ML-r2SCAN+rVV10 gives the (110) surface of Gd2O2(SO4) in C2/c a surface energy per unit area of 1.04 J/m^2.

ML-DD-r2SCANH gives Pb7V4O8F18 in P21/c an estimated band gap of 5.11 eV.

ML-HSE predicts that F incorporated on the Te sublattice in CdHg₂MgTe₄ in I4̄2m (remark: further charges may be stable) has a (+1/0) charge transition level above the VBM of 1.04 eV.

ML-r²SCAN predicts that Fe5Al3Ge2 in Cmcm has a plasma energy of 2.72 eV.

an ML model of a dielectric-dependent hybrid+SOC predicts that β-Ga2O3/β-Al1.5In0.5O3 on β-Al1.25Ga0.75O3(010) (remark: this method failed a lab check) has a conduction band lineup (second layer measured from the first layer) of 0.77 eV.

ML-r²SCAN gives a neutral missing Ni atom in Ga₂Ni₂Ca in P4/nmm (Ni-rich) a defect formation enthalpy ΔHf of 0.74 eV.

ML-r2SCAN+rVV10 predicts that CsAm₂O₄·2H₂O in P2₁/c has an estimated band gap of 0.05 eV.

ML-r²SCAN predicts that RhMo₂Ta₃ in P4/mmm has a plasma energy of 4.32 eV.

ML-r²SCAN predicts that the Li₂CaGe₂ (103) surface in I4/mmm has a work function φ of 3.47 eV.

ML-PBE0 predicts that GaBO₃ in P1̄ has an ε(0) of 7.4.

ML-r2SCAN+rVV10 gives tetragonal Pr₂O₂Te(103) grown on cubic LiI(110) (remark: this method failed a lab check) an ideal work of separation (W_sep) of 0.64 J/m^2.

an ML model of the study of adsorption in HSE06+D4 (starting from r2SCAN+rVV10's structures) predicts that the Fe₂Cd₃Ge₃P₁₂ (110) surface in I4̄2d has an E_ads(S) from HSE06+D4 of -1.01 eV.